Crystal	Space group	System	Functional	Remark	Result
lanthanum iridium silicide (LaIr₄Si₂)	Cmmm, No. 65	-	ML-r2SCAN	-	plasma frequency 4.3 eV
rubidium silver tantalum sulfide (RbAg₂TaS₄)	Ama2, No. 40	-	ML-r²SCAN+rVV10	-	electron effective mass 2.2 electron masses
Zn₂In₂GaAs₃Te₂	P1, No. 1	temperature: 300	ML-r²SCAN+rVV10	-	mean lattice thermal conductivity with one isotope of each element at 300 K by the Boltzmann equation in r2SCAN 10 W/(m K)
ScRh₃(100) deposited on AlAs(100)	-	-	ML-r²SCAN+rVV10	this method failed a lab check	work of separation 3.7 J/m²
TmMoO₄Cl(001)	P-1, No. 2	from the bulk band edges	ML-HSE06	4f levels left out	ionization energy 9.1 eV
AuIn2 on InAs(001)	-	-	ML-r2SCAN	-	interface energy 0.7 J/m²
Ca-V-Ga-Co compound Ca₅V₄Ga₅Co₆	P-1, No. 2	-	ML-r2SCAN	-	plasma frequency 1.6 eV
monolayer MoSe2 on Ag(100)	-	-	ML-r²SCAN+rVV10 with HSE06 band edges	this method failed a lab check	electron barrier 0.5 eV
Ti	P63/mmc	dilute Sr solute	ML-r2SCAN	-	heat of solution from its element 3.3 eV
RbBaYMoO₆	P4/nmm, No. 129	-	ML-r2SCAN	-	mean lattice thermal conductivity with one isotope of each element at 300 K by the Boltzmann equation in r2SCAN 4 W/(m K)
Ni3Sb4P2Se18	Pnma	(201) surface	ML-r²SCAN+rVV10	-	surface energy 0.3 J/m²
platinum yttrium oxide (PtYO₂)	R-3m, No. 166	-	ML-r2SCAN	-	estimated band gap 0.0 eV